Properties predicted by machine learning for known or invented materials

Crystal & Functional & Gibbs energy of GB segregation [eV] \\
\hline
Co(B) alloy at 600 K & ML-r²SCAN & -1.46 \\